Estimates for ideal, clean interfaces

According to estimated r2SCAN+rVV10, body-centered tetragonal In(001)/tetragonal Ga2AsP(100) [zincblende (110)] (remark: this method failed a lab check: work of separation) has an interfacial work of separation of 1 J/m².

According to estimated r2SCAN+rVV10, cubic TmAu(110)/tetragonal TiH2(101) has an interfacial work of separation of 1.9 J/m².

According to estimated r2SCAN+rVV10, C15 PrMg2(100)/orthorhombic Ba3P4(110) (remark: this method failed a lab check: work of separation) has an interfacial work of separation of 1.5 J/m².

At the estimated r2SCAN+rVV10 level, cubic LaNi2(100)/cubic Ta3Al2C(100) shows an interfacial work of separation of 3.8 J/m².